The numbers that follow are not calculations or measurements: all are machine-learned estimates of what the specified method would give. Some random noise has been added.

For Pd on a host lattice site and interstitial Cr side by side in Ge (Fd-3m), surrogate HSE06 gives the binding energy (separated minus paired, all defects neutral) as 1.6 eV.
We report the surrogate HSE06 neutral complex binding energy for a complex of Fe at an interstitial site and Sb occupying one O site at nearest-neighbour separation in θ-Al2O3 as about 3.7 eV.
Next is an interstitial Li atom at an interface site in the Er5Si3/Si(111) stack (remark: an idealized interface), where surrogate r2SCAN puts the segregation energy (energy change on moving the dopant from inside the semiconductor to its most stable interface site) at -0.51 eV.
Entry for the C-on-O substitution immediately neighbouring one Re atom in place of a host Cu atom in Cu2O (Pn-3m): surrogate HSE06 neutral-state binding energy = about 2.4 eV.
Property: segregation energy (best interface site versus semiconductor bulk, negative values favour pile-up); system: an extra B atom between lattice sites where ScGe meets Ge(111) (remark: an idealized interface); surrogate r2SCAN value: -3.13 eV.
When the O-on-N substitution and Bi at a site normally held by N in adjacent positions in the cubic BN lattice is treated with surrogate HSE06, the defect-pair binding energy (all species neutral, positive for attraction) is -0.62 eV.
Modelling a layer of Au(111) on a substrate of TiO2-ended cubic perovskite-type SrTiO3(001) with H at 7.7 atoms per nm² sandwiched between them (remark: this method failed a lab check: a work of adhesion's change between two substrates) with surrogate r2SCAN+rVV10, one finds that the relaxed work of adhesion is about 1.0 J/m2.
Method: surrogate HSE06; property: interstitial trapping energy; structure: a vacancy whose nearest neighbours include four Sn in Ge (Fd-3m) after capturing the Au_i defect (remark: all defects neutral); value: about 2.9 eV.
What does surrogate r2SCAN give for the work of separation (relaxed, with the impurity staying on whichever surface gives the lower energy) of the Cu(111)/anti-CdI2-type Nb2C(01-11) junction incorporating an amount of O equivalent to 0.58 ML (remark: not checked against measurements)? 0.7 J/m2.
Property: pair stabilization energy (energy saved by combining two neutral defects into a neutral complex); system: a pair of adjacent defects in SnO comprising an interstitial Hf atom and the F-on-O substitution; surrogate HSE06 value: 0.3 eV.
The surrogate HSE06 incremental binding energy (separate cluster and interstitial minus the combined complex, all neutral) for the defect in germanium made by adding interstitial Zr to the vacancy-centred PV cluster is 3.31 eV.
For the Pd_Zn substitutional defect and one Sr atom in place of a host Zn atom on neighbouring sites in zinc-blende ZnSe, we find the surrogate HSE06 neutral complex binding energy to be about 0.90 eV.
